Approximate values: calculated results with some random noise added.

Within approximate HSE06, the acceptor ionization energy (0/1−) for a substitutional Al dopant adjacent to a substitutional Sn dopant (Al_Si–Sn_Si) in diamond cubic silicon (Fd-3m, No. 227) (remark: Al_Si–Sn_Si(0) may not be converged) comes to about 0.29 eV.
Method: approximate r2SCAN; property: ε(2+/0) − E_v; structure: a C atom occupying an O lattice site adjacent to a missing O atom (C_O–v_O) in ordered Hf0.5Zr0.5O2 (Pc, No. 7, an ordered alloy); value: about 2.70 eV.
The table lists the approximate HSE06 ε(1−/2−) − E_v for a Ga atom occupying a Zr lattice site adjacent to a Ti atom occupying a Zr lattice site (Ga_Zr–Ti_Zr) in monoclinic zirconia as 3.59 eV.
Result for an Al atom occupying a Si lattice site (Al_Si) in sinoite (disilicon dinitride oxide), approximate PBE0 level, ε(1+/0) − E_v: 0.1 eV.
Note that the approximate r2SCAN ε(1+/0) − E_v for a Ge atom occupying a Ga lattice site adjacent to a Zn atom occupying a Ga lattice site (Ge_Ga–Zn_Ga) in monoclinic gallium oxide is 0.5 eV.
Checked the approximate PBE0 acceptor ionization energy (0/1−) for a N atom occupying an O lattice site adjacent to a missing O atom (N_O–v_O) in alpha-alumina and got about 5.10 eV.
We consider a substitutional Al dopant adjacent to a substitutional B dopant (Al_Si–B_Si) in diamond cubic silicon, for which the approximate r2SCAN ε(1−/2−) − E_v is about 1.06 eV.
This section concerns an O atom occupying a N lattice site adjacent to a Zn atom occupying an Al lattice site (O_N–Zn_Al) in wurtzite aluminum nitride, whose ε(1+/0) − E_v in approximate r2SCAN is -0.21 eV.
Using approximate HSE06, we find that the ε(4+/3+) − E_v for a C atom occupying a N lattice site adjacent to a Zn atom occupying an Al lattice site (C_N–Zn_Al) in wurtzite aluminum nitride (P63mc, No. 186) (remark: C_N–Zn_Al(+4) can rearrange into a lower defect; C_N–Zn_Al(+4) may not be converged; C_N–Zn_Al(+3) has rearranged away from the named sites) is 0.99 eV.
